Neural-network predictions for materials that may not exist:

We ran ML-HSE06 + SOC on the HgMgS (Hg content 18.75%)/InGaP (In content 37.5%) heterojunction grown on GaAs(001) (remark: this method failed a lab check) and found that its hole barrier from Hg₀.₁₈₇₅Mg₀.₈₁₂₅S into In₀.₃₇₅Ga₀.₆₂₅P is -1.5 eV.